Within ML-r2SCAN, Al$_2$SrCa$_4$Ge$_3$O$_{14}$ in #1 is found to have a hydrostatic piezoelectric strain coefficient (magnitude) of 0.9 pC/N. Within ML-r2SCAN, GdSc15Si7Rh7O38 in P-1 (at 300 K) is found to have a median speed of heat-carrying phonons of 3.4 km s⁻¹. Al$_6$Ti$_{10}$O in #162 was studied in ML-r2SCAN, where its ρ equals 4.0 g/cm^3. Within ML-r2SCAN+D4, Ti$_2$GeTe$_2$ in #166 is found to have a volume of 24 A^3/atom. Within ML-r2SCAN, Gd$_4$SnO$_7$ in #31 is found to have a widest gap in the phonon density of states of 11 cm^-1. Sc2Pt2Zn3 in C2/m was studied in ML-r2SCAN, where its cohesion energy equals 4.2 eV per atom. NiCdCs$_2$F$_6$ in #225 was studied in ML-r2SCAN+U and HSE06, where its optical refractive index equals 1.59. V$_2$BaO$_2$F$_8$ in #2 was studied in ML-r2SCAN+rVV10, where its F$_{vib}$(100 K) equals 59 meV atom⁻¹. SrPtZnPd in R3m was studied in ML-r2SCAN, where its −ε′/ε″ (633 nm) equals 0.3. FeScBi in F-43m was studied in ML-r2SCAN, where its imaginary dielectric function ε$_2$ (interband only) at 1.25 eV equals 17. BaSe$_2$O$_5$ in #15 (at a temperature of 300 K) was studied in ML-r2SCAN, where its mode-heat-capacity-weighted average anharmonic linewidth as a percentage of frequency equals 5.2. Ta$_8$H$_4$N$_2$O$_2$ in #14 was studied in ML-r2SCAN+rVV10, where its constant-volume specific heat capacity at 298 K equals 0.18 J/g·K.